Machine-learning estimates, not calculations

According to ML-predicted r2SCAN+rVV10, Ru2Si(100) [Pnma] with a Ti3AlN(110) [Pm-3m] overlayer has a work of separation of 6.3 J/m^2.
According to ML-predicted r2SCAN+rVV10, P4132 Mo3Al2C(110) on Im-3m Ta(110) has a work of separation of 4.42 J/m^2.
According to ML-predicted r2SCAN+rVV10, a film of Ru(0001) on BaO-terminated BaTiO3(001) (remark: this method failed a lab check: a work of adhesion's change between two substrates) has a work of separation of 0.87 J/m^2.
According to ML-predicted r2SCAN+rVV10, ScAl3(110) [Pm-3m] with a Li(110) [Im-3m] overlayer has a work of separation of 1.66 J/m^2.
At the ML-predicted r2SCAN+rVV10 level, a film of Ta(110) on RuO2(101) (remark: this method has passed no lab check, and failed one on pairs that react) shows a work of separation of 5.16 J/m^2.
According to ML-predicted r2SCAN+rVV10, Dy2O2Te(101) [I4/mmm] with an YCu5(11-21) [P6/mmm] overlayer (remark: this method failed a lab check: work of separation) has a work of separation of 1.58 J/m^2.
At the ML-predicted r2SCAN+rVV10 level, R-3m Bi2Te3(0001) on R-3m Bi2Te2Se(0001) shows a work of separation of 0.3 J/m^2.
According to ML-predicted r2SCAN+rVV10, I4/mmm La2BiO2(103) on R3m NiS(10-11) has a work of separation of 1.2 J/m^2.
According to ML-predicted r2SCAN+rVV10, Ti2N(110) [P42/mnm] with a ZrRu(100) [Pm-3m] overlayer has a work of separation of 4.82 J/m^2.
At the ML-predicted r2SCAN+rVV10 level, Ga(010) on BaO-ended BaTiO3(001) (cubic perovskite structure) (remark: this method failed a lab check: a work of adhesion's change between two substrates) shows a work of separation of 0.59 J/m^2.
At the ML-predicted r2SCAN+rVV10 level, Cs2P3(001) [Fmmm] with a TiC(100) [Fm-3m] overlayer (remark: this method failed a lab check: work of separation) shows a work of separation of 0.31 J/m^2.
According to ML-predicted r2SCAN+rVV10, Fm-3m Co(111) on C2 Ni5Ge3(100) has a work of separation of 3.54 J/m^2.
According to ML-predicted r2SCAN+rVV10, a film of CuPd(110) on S-terminated Ti2SC(0001) (remark: this method has passed no lab check, and failed one on pairs that react) has a work of separation of 1.92 J/m^2.
At the ML-predicted r2SCAN+rVV10 level, a film of Mg(0001) on PtSi(210) (remark: this method has passed no lab check, and failed one on pairs that react) shows a work of separation of 2.23 J/m^2.
According to ML-predicted r2SCAN+rVV10, AlInN2(010) [Pmc21] [wurtzite (10-10)] with a ZnGeN2(100) [Pna21] overlayer has a work of separation of 3.61 J/m^2.
At the ML-predicted r2SCAN+rVV10 level, Pm-3m SrHg(100) on Pm-3m PaIr3(100) shows a work of separation of 3.21 J/m^2.